Properties predicted by machine learning:

We ran ML-r2SCAN+rVV10 on Al11In3Bi2P12 (space group P-43m) and found that its mean electron effective mass is 0.38 electron masses.
When a neutral S vacancy in NiAsS (space group Pca21) (S-rich) is calculated with ML-r2SCAN meta-GGA, the formation energy is 1.72 eV.
When amorphous Ge0.69Bi0.31O1.845 is calculated with ML-r2SCAN meta-GGA (remark: a learned potential made the glass), the static dielectric constant is 11.5.
When Sn(100) on YAlO3(100) (orthorhombic perovskite structure) is calculated with ML-r2SCAN+rVV10 (remark: this method failed a lab check), the work of separation is 0.74 J/m².
When LuAsS4 (space group I222) is calculated with ML-r2SCAN+rVV10 (remark: without LO-TO splitting), the highest zone-center phonon frequency is 439 cm⁻¹.
We ran ML-r2SCAN meta-GGA on Si4Ag6Hg3Bi4S18(11-20) (space group R3) and found that its surface energy is 0.32 J/m².
When K2Tc3S6 (space group C2/c) is calculated with ML-GGA-PBEsol, the bulk modulus is 42.0 GPa.
When Zn3Ga4Al (space group R-3m) is calculated with ML-r2SCAN meta-GGA, the plasma frequency is 9.82 eV.
We ran ML-r2SCAN+rVV10 on Cd2Ge2AsP3 (space group C2) and found that its mean electron effective mass is 0.084 electron masses.
We ran ML-r2SCAN+rVV10 on PdTe (0001) [P6_3/mmc]/AgInSe2 (101) [I-42d] (remark: this method failed a lab check) and found that its work of separation is 0.82 J/m².
We ran ML-r2SCAN meta-GGA on SrBe10Al6(210) (space group Pnma) and found that its adsorption energy of H by r2SCAN is -0.70 eV.
We ran ML-r2SCAN+rVV10 on amorphous In17S44Te39 (remark: a learned potential made the glass) and found that its formation energy is -0.21 eV/atom.
We ran ML-r2SCAN with HSE06 band edges on W5Si3 on Si(111), with segregated Li (remark: this method failed a lab check) and found that its electron barrier is 0.40 eV.
When KAg2BiF6 (space group P21) is calculated with ML-r2SCAN+rVV10, the mean electron effective mass is 1.76 electron masses.
We ran ML-r2SCAN meta-GGA on SCo2Tc2(103) (space group I4/mmm) and found that its surface energy is 1.55 J/m².
We ran ML-r2SCAN meta-GGA on a PtBi2 contact to Ge (111) and found that its interface energy is 0.55 J/m².
We ran ML-r2SCAN meta-GGA on amorphous Ta59S41 oxynitride with 24% N (remark: a learned potential made the glass) and found that its predicted gap with tail states is 2.45 eV.
When Lu2Ti2Al2GaAg(111) (space group Fm-3m) is calculated with ML-r2SCAN meta-GGA, the surface energy is 1.53 J/m².
When 1L-BiOCl contacted by In (101) is calculated with ML-r2SCAN+rVV10, the unrelaxed work of separation is 0.29 J/m².
When thulium at the barium position in BaY2Si2O7F2 (space group P-1) is calculated with ML-HSE06 hybrid DFT (remark: further charges may be stable; 4f levels left out), the transition level above valence band (+1/0) is 5.76 eV.
We ran ML-HSE06 hybrid DFT on BaGe7Sb5P5 (space group P1) and found that its electronic permittivity is 13.7.
When amorphous Hf54Al28Si18 oxynitride with 44% N is calculated with ML-r2SCAN meta-GGA (remark: a learned potential made the glass), the static dielectric constant is 16.5.
We ran an ML model of a learned potential on amorphous SiAlOxNy (Si:Al = 70:30, O:N = 71:29) and found that its density is 2.65 g/cm³.
When SnPo3O8 (space group Ia-3) is calculated with ML-HSEsol (remark: without LO-TO splitting), the highest zone-center phonon frequency is 736 cm⁻¹.